# Values estimated by a neural network for known or invented materials

ML-r2SCAN predicts that the (01-11) facet of trigonal CaC2 (P-3m1, No. 164) has a surface energy of 0.43 J/m².

ML-r2SCAN gives the (10-13) facet of hexagonal AlNbN2 (P63/mmc, No. 194) a surface energy of 2.83 J/m².

ML-PBEsol gives the (021) facet of orthorhombic SrCa8MgSc3 (Fmmm, No. 69) a surface energy of 0.61 J/m².

ML-r2SCAN predicts that the (001) facet of orthorhombic BaSr2RhO5 (Immm, No. 71) has a surface energy of 0.87 J/m².